Rough figures, taken from calculations and perturbed at random

Q: What does approximate HSE06 give for Si on Zr's site next to interstitial F in monoclinic ZrO2 (remark: the host may rearrange around Si_Zr–F_i(0); Si_Zr–F_i can rearrange into a lower defect; the host may rearrange around F_i(0); F_i can rearrange into a lower defect)?
A: The neutral-state association energy is 0.64 eV.

Q: What does approximate HSE06 give for Al on Hf's site next to Zr on Hf's site in polar orthorhombic HfO2?
A: The binding energy (positive if they attract) (Al_Hf(0) + Zr_Hf(0) → Al_Hf–Zr_Hf(0)) is 0.17 eV.

Task: estimate the approximate r2SCAN result for the Ar interstitial in the 0 charge state in GeO2 [P3121] (α-quartz).
Answer: long-range migration barrier (along [0 0 1]) 0.01 eV

Task: estimate the approximate HSE06 result for the first-neighbour pair formed by Si on the Ga sublattice and Hf occupying one Ga site in β-Ga2O3.
Answer: binding energy for Hf_Ga(+1) + Si_Ga(+1) → Hf_Ga–Si_Ga(+2) 0.21 eV